Properties predicted by machine learning (not first-principles results):

Formula; Functional; Remark; Electron barrier [eV]
tetragonal CuAl2(101)/orthorhombic GeAsSe(001) interface; ML-r2SCAN+rVV10 with HSE06 band edges; this method failed a lab check; 0.9
hexagonal YB2(10-11)/orthorhombic CaCl2(010) interface; ML-r2SCAN+rVV10 with HSE06 band edges; this method failed a lab check; 2.3
orthorhombic YSi(111)/orthorhombic PbZrO3(001) interface; ML-r2SCAN+rVV10 with HSE06 band edges; this method failed a lab check; 0.3
trigonal NiTe2(0001)/AlSe(0001) [P63/mmc] interface; ML-r2SCAN+rVV10 with HSE06 band edges; this method failed a lab check; 0.9
hexagonal NbAu2(10-10)/cubic CsH(100) interface; ML-r2SCAN+rVV10 with HSE06 band edges; this method failed a lab check; 0.2
TiSi2(010) [Cmcm]/Ca2SbI(10-14) [R-3m] interface; ML-r2SCAN+rVV10 with HSE06 band edges; this method failed a lab check; 0.6
α2-Ti3Al(0001)/monoclinic HfO2(11-1) interface; ML-r2SCAN+rVV10 with HSE06 band edges; this method failed a lab check; 1.2
Pm-3n W(100) on Pm-3m KZnF3(100), fit 2; ML-r2SCAN+rVV10 with HSE06 band edges; this method failed a lab check; 2.2